Surrogate-model predictions

## InAs(110) deposited on CdSnAs2(110)
ML-estimated r²SCAN+rVV10 results
work of separation: 1.35 J/m²

## ScPt(110) deposited on Ti2Se(110)
ML-estimated r²SCAN+rVV10 results
work of separation: 2.64 J/m²

## Im-3m Mo(110) on Fm-3m YB12(110)
ML-estimated r²SCAN+rVV10 results
work of separation: 5.18 J/m²

## Os(0001) deposited on W2B(211)
ML-estimated r²SCAN+rVV10 results
work of separation: 5.87 J/m²